Estimates, from a fitted model

For each compound: ML-estimated band-gap energy [eV]; ML-estimated melting temperature [K]; ML-estimated nanoindentation hardness [GPa]; ML-estimated Debye temperature θ_D [K]
Zn9K6SiSe14 is 2.73 1215 1.37 206
HgCa2O5 is 2.91 1254 3.57 328
Ge5Se8 is 1.98 805 0.93 172
Ag3NbSe4 is 2.05 1089 1.40 159
K2Si0.4Ti1.6S5 is 1.49 1049 1.86 254
NdCsN4O12 is 4.56 707 1.22 237
TlGaGe0.05Te1.95 is 0.96 978 1.10 145
AgAl5Te8 is 1.92 1235 2.23 202
ErZnP0.97Sb0.03O is 1.91 1943 7.3 357
ScPbO2Br is 3.42 1464 2.50 229
YBaSi4P7 is 1.56 1618 6.9 405
Zn3B1.96Sm0.04O6 is 2.67 1387 6.3 433
CdF1.84H0.16 is 6.00 1123 1.99 290
La1.44Ti0.56O2.28N0.66 is 2.16 2140 8.0 412
Lu0.36Nd0.64VO4 is 3.55 1989 6.2 395
GaInZnSe4 is 2.18 1316 2.48 234
AgLi2As is 0.90 1123 2.17 300
PKO is 2.32 895 2.98 300
Cd6As7 is 0.58 907 2.18 204
BiHgInS4 is 1.63 1022 1.46 185
Cs0.92Rb0.08BiSe2 is 0.92 1087 0.84 155
ZnNa2GeS4 is 3.22 1092 2.05 272
Rb0.06K0.94Sb (P21/c) is 0.86 851 0.92 156
DyP2SmO8 is 7.68 1821 6.9 478